About these data: all values are estimated by a machine-learned model of the named method and are neither calculated nor measured. Some random noise has been added.

Note that the surrogate HSE06 binding energy (separated minus paired, all defects neutral) for Ru at an interstitial site and Si occupying one O site on neighbouring sites in TiO2 (I41/amd) is 2.4 eV.
Within the surrogate HSE06 approximation, the binding energy (neutral pair relative to its separate neutral parts, positive if bound) for an extra Pd atom between lattice sites with one W atom in an interstitial position as its nearest neighbour in Ge takes the value 0.82 eV.
Note on a pair of adjacent defects in 4H-SiC comprising an extra Li atom between lattice sites and Pt at an interstitial site: binding energy (drop in energy from two distant neutral defects to one neutral pair) with surrogate HSE06 is 2.0 eV.
Within surrogate r2SCAN, the relaxed separation work for the Ir(111)/baddeleyite-type HfO2(111) stack with N at 9.2 atoms per nm² between the layers (remark: not checked against measurements) comes to 0.37 J/m².
Next is Hf-ended orthorhombic perovskite-type SrHfO3(101) covered first with H at a dose of 3.0e14 cm^-2 and then with Au(001) (remark: not checked against measurements), where surrogate r2SCAN puts the relaxed work of separation (impurity left on the energetically preferred surface) at 0.69 J/m2.
Note that the surrogate r2SCAN+rVV10 relaxed work of separation (cost per unit area of detaching the film, with the impurity on the more favourable face) for the Ta(110)/M′-fergusonite-type YTaO4(010) junction incorporating S at 1.9 atoms per nm² (remark: this method failed a lab check: a work of adhesion's change between two substrates) is 1.5 J/m2.
Surrogate HSE06 | Co occupying one Ge site as a nearest neighbour of an extra Na atom between lattice sites in germanium | association energy (energy released on pairing, with all species neutral) | about 1.12 eV
As for an interface between PdGe and Si(111) containing B on a host lattice site (remark: an idealized interface), the dopant segregation energy with surrogate r2SCAN comes out at about -0.8 eV.
With surrogate r2SCAN, the segregation energy (final minus initial energy as the dopant leaves the semiconductor interior for the best interface site) for interstitial Co at the interface of SiGe(110) with an overlayer of Ni (remark: an idealized interface) is -1.8 eV.
The defect-pair binding energy that surrogate HSE06 assigns to the first-neighbour pair formed by one vanadium atom in place of a host Al atom and Nb at an interstitial site in zinc-blende AlAs (remark: all defects neutral) is 2.3 eV.
The predicted defect-pair binding energy for the 1NN complex of the Li_i defect with an interstitial Sc atom in SiGe, ordered as zinc blende (the real alloy is random) (remark: all defects neutral), using surrogate HSE06, is 0.87 eV.
Checked the surrogate HSE06 defect-pair binding energy for a complex of an empty Ge lattice site and the Pt_i defect at nearest-neighbour separation in SiGe, ordered as zinc blende (the real alloy is random) (remark: all defects neutral) and got about 4.03 eV.
We consider ZnTe containing a single Y atom replacing Zn and substitutional Ni on the Zn site as nearest neighbours, for which the surrogate HSE06 binding energy (separated minus paired, all defects neutral) is about 0.7 eV.
The interstitial binding energy (relative to the existing neutral cluster and a distant neutral interstitial, positive if bound) that surrogate HSE06 assigns to a vacancy decorated with four Sb on adjacent substitutional sites in Si (Fd-3m) with a single Nb interstitial attached is 1.6 eV.
Surrogate HSE06 puts the incremental binding energy (separate cluster and interstitial minus the combined complex, all neutral) for the complex formed when interstitial Cr joins the vacancy-dopant cluster Ga4V in Si at about 2.0 eV.
The value we adopt for the surrogate r2SCAN relaxed film-substrate work of separation of the interface between Cu(001) and TaN-ended ε-Fe2N-type Ta2N(-12-11) containing C at 2/3 monolayer coverage (remark: not checked against measurements) is about 1.2 J/m².
